Crystal; Symmetry; Theory; Ionic permittivity
Ca3Sn2O7; I4/mmm; ML-r²SCAN; 31.6
CaAgCoF6; Cc; ML-r²SCAN+U and HSE06; 5.3
SrGa2As2O7; R32; ML-r²SCAN; 5.4
ordered Sn0.25Ge0.75Se; Pm; ML-r²SCAN and r²SCAN+rVV10; 9.0
lutetium metaphosphate (LuP3O9); Cc; ML-r²SCAN; 3.23
ordered Mg0.8Hg0.2Se; P3; ML-r²SCAN and r²SCAN+rVV10; 3.69
SrMg5O6; C2/m; ML-r²SCAN; 17.9
zinc thioaluminate (ZnAl2S4); Cmc2_1; ML-r²SCAN and r²SCAN+rVV10; 2.98
BaLaFeNbO6; I-4; ML-r²SCAN+U and HSE06; 36.0
CaFe4Sb2O12; I4/m; ML-r²SCAN+U and HSE06; 13.5
KGd3O2NI3; C2/m; ML-r²SCAN; 7.6
SrB4S7; P4_2/n; ML-r²SCAN; 4.00
La2NiMgO6; R-3; ML-PBEsol+U; 16.9
MnHfMoO7; P-3; ML-r²SCAN+U and HSE06; 9.4
iron(III) metaphosphate (FeP3O9); P-1; ML-r²SCAN+U and HSE06; 3.59
LuBi2O4Br; P4/mmm; ML-r²SCAN; 19.3
PtIn6Al2O9; Fm-3m; ML-r²SCAN; 10.4
FeB2F9; C2/m; ML-r²SCAN+U and HSE06; 2.61
SbBO3; P2_1/c; ML-PBEsol+U; 6.1
ordered CdTe0.5Se0.5; P3m1; ML-r²SCAN and r²SCAN+rVV10; 3.31
Ag2SnGeSe4; Pmn2_1; ML-r²SCAN and r²SCAN+rVV10; 6.9
Ag5NCl2; R-3m; ML-r²SCAN; 4.9
ordered Na1.5K0.5O; Ibam; ML-r²SCAN; 5.4
strontium magnesium fluoride (SrMgF4); I4_1/a; ML-r²SCAN; 7.8
Cu2InBS4; I-4; ML-r²SCAN and r²SCAN+rVV10; 2.44
Rb3TaSnF12; R-3m; ML-r²SCAN; 4.19
SrAg2SiS4; I222; ML-r²SCAN and r²SCAN+rVV10; 5.8
ScAlCO; P6_3mc; ML-r²SCAN; 11.4
Ca2Al6O11; Pnnm; ML-r²SCAN; 6.8
Ca2NdB7O14; Pmn2_1; ML-r²SCAN; 6.0
CaSc4O7; Pmn2_1; ML-r²SCAN; 21.3
YFe4O9; P1; ML-r²SCAN and PBEsol+U; 13.6